Estimates, from a fitted model

# ML-estimated formation enthalpy [eV per atom]; ML-estimated volume modulus [GPa]; ML-estimated thermal conductivity [W m⁻¹ K⁻¹]; ML-estimated coefficient of linear thermal expansion [10⁻⁶/K]
CdNb, 0.07, 117, 35.8, 10.6
manganese hexafluorosilicate, -3.28, 25.5, 2.45, 23.4
Co₀.₇Os₀.₃S₀.₈₉, -0.46, 141, 8.3, 8.8
YbBa, -0.09, 12.7, 11.5, 21.4
SeNi₃O₆, -1.17, 152, 5.7, 11.5
Y5P3, -1.45, 82, 4.83, 11.0
NaBrF6, -1.42, 15.7, 1.12, 37.8
Yb2Mg, -0.11, 23.5, 21.4, 22.5